# Neural-network predictions for materials that may not exist

We ran ML-r2SCAN meta-GGA on GaAg₃Rb₂ (space group Pmma, no. 51) and found that its elastic shear modulus is 12.2 GPa.
When LaIn₃Se₆ (space group P-1, no. 2) is calculated with ML-r²SCAN+rVV10, the average electron effective mass is 0.269 m₀.
When the K₂HgO₂(001) [I4/mmm]/CuBSe₂(101) [I-42d] heterojunction is calculated with ML-r²SCAN+rVV10 with HSE06 band edges, the valence band step from CuBSe₂ to K₂HgO₂ is -0.31 eV.
We ran ML-r2SCAN meta-GGA on the (210) surface plane of IrAgO₃ (space group P-1, no. 2) and found that its surface formation energy is 0.92 J/m^2.
We ran ML-RPBE on the (311) surface plane of ZrLaN₂ (space group Fd-3m, no. 227) and found that its C adsorption energy (RPBE) is 2.72 eV.
We ran ML-r²SCAN with HSE06 band edges on the WB₂–InAs(001) interface (remark: this method failed a lab check) and found that its Schottky barrier to the conduction band is -0.46 eV.
When SiO₂/HfO₂ (amorphous, oxide dipole layer with B/Nb = 75/25) is calculated with ML-r2SCAN meta-GGA (remark: a learned potential made the glass; this method failed a lab check; the HfO2 is largely crystalline), the shift in threshold voltage is -0.137 V.
We ran ML-r2SCAN meta-GGA on Cu₂AcSi₂ (space group P2₁/c, no. 14) and found that its elastic shear modulus is 57 GPa.
We ran ML-r2SCAN meta-GGA on SnAlBiO₅ (space group C2/c, no. 15) and found that its average electron effective mass is 1.00 m₀.
We ran ML-r²SCAN+rVV10 on BiGa₂As (space group P-4m2, no. 115) and found that its bulk modulus K is 57 GPa.
When the Zr₆FeAl₂–GaSb(001) interface is calculated with ML-r2SCAN meta-GGA, the interfacial energy is -0.08 J/m^2.
When AuCu3 on 4H-SiC(000-1) is calculated with ML-r²SCAN with HSE06 band edges (remark: this method failed a lab check), the Schottky barrier to the conduction band is 1.39 eV.
We ran ML-r²SCAN+rVV10 on a film of WS₂(0001) [P6₃/mmc] on TaIrTe₄(001) [Pmn2₁] (remark: this method failed a lab check) and found that its ideal work of separation (W_sep) is 0.27 J/m^2.
When the (20-23) surface plane of Au₉Pd₃Ga₁₀ (space group P6₃/mmc, no. 194) is calculated with ML-r2SCAN meta-GGA, the E_vac − E_F is 4.57 eV.
We ran ML-HSE06 + spin-orbit coupling on GaAs0.1875Sb0.8125/In0.0625Ga0.9375Sb on InP(001) (remark: this method failed a lab check) and found that its conduction band step from GaAs₀.₁₈₇₅Sb₀.₈₁₂₅ to In₀.₀₆₂₅Ga₀.₉₃₇₅Sb is 0.11 eV.
We ran ML-HSE06 hybrid DFT on amorphous Sb7Al11Te12Se70 (remark: a learned potential made the glass) and found that its predicted bandgap energy with band tails omitted is 1.67 eV.